Estimates for ideal, clean interfaces

Compound  Functional  Work per unit area to separate the interface into two free surfaces [J/m^2]
Sr2Ge (010) on RuGa2 (001)  ML-r2SCAN+rVV10  1.98
TiIr3 (110) on YMg (110)  ML-r2SCAN+rVV10  4.69